Q: What does ML-r2SCAN+rVV10 give for glassy (In2O3)0.766(MgO)0.198(Al2O3)0.036 (remark: a learned potential made the glass)?
A: The ρ is 6.47 g/cm^3.

Q: What does ML-r2SCAN+rVV10 with HSE06 band edges give for a S vacancy in TlInS2 (thallium indium disulfide) [I-42d, No. 122] (in the growth regime where the defect forms most readily) (remark: further charges may be stable)?
A: The defect formation energy at mid-gap is 1.04 eV.

Task: estimate the ML-r2SCAN result for Nb3Pb/AlGaN2 (0001).
Answer: interface energy E_int 0.62 J/m^2

Q: What does ML-r2SCAN with hybrid band edges give for a Ga0.6Al0.4O0.91N0.39 gate dielectric on GaN (remark: a learned potential made the glass; this method failed a lab check)?
A: The CBO (Ga0.6Al0.4O0.91N0.39 relative to GaN) is 0.77 eV.